Surrogate-model predictions

According to surrogate r²SCAN+rVV10, Ir(001) deposited on W₅Si₃(101) (remark: this method has passed no lab check, and failed one on pairs that react) has a work of separation of 5.61 J/m². At the surrogate r²SCAN+rVV10 level, tetragonal Zr₃Te(100) grown on hexagonal Tb(10-10) shows a work of separation of 2.46 J/m². According to surrogate r²SCAN+rVV10, Ibam SiS2(010) on I4/mmm Sr2TiO4(001) has a work of separation of 0.3 J/m². At the surrogate r²SCAN+rVV10 level, monoclinic InTaO₄(110) grown on antiperovskite Sr₃BiN(110) shows a work of separation of 1.87 J/m². According to surrogate r²SCAN+rVV10, I41/amd WB(001) on P4/nmm NdOBr(001) (remark: this method failed a lab check: work of separation) has a work of separation of 0.26 J/m². At the surrogate r²SCAN+rVV10 level, R-3m Bi2Se3(0001) on I222 Ag2BaSnS4(010) shows a work of separation of 0.24 J/m². At the surrogate r²SCAN+rVV10 level, cubic Fe(111) grown on tetragonal NbAs(001) shows a work of separation of 4.86 J/m². At the surrogate r²SCAN+rVV10 level, I4/m Hf5Te4(110) on Fm-3m NaBr(100) (remark: this method failed a lab check: work of separation) shows a work of separation of 0.34 J/m².